Approximate values from a learned model for real and hypothetical materials (not simulated directly)

According to ML-HSE06, Ge6H6AgClN4S4 (P-1) has an estimated VBM–CBM gap of 2.91 eV.
According to ML-r2SCAN+rVV10, TiOBr2 (titanium oxydibromide) (Immm) has an electron effective mass m* of 0.84 mₑ.
According to ML-HSE06, Pm at the Ba position in BaTi2O5 (BT2) (Pnma) (remark: further charges may be stable; 4f levels left out) has a (+/0) level relative to the valence band maximum of 4.08 eV.
At the ML-HSE06 level, Ca8AsAu5 (I-4) shows an estimated VBM–CBM gap of 0.00 eV.